Surrogate-model predictions

estimated HSE06 gives the Ga_O-O_i pair in monoclinic ZrO2 (remark: shallow levels aren't counted) a position of the -3/-4 level above the VBM of 4.76 eV.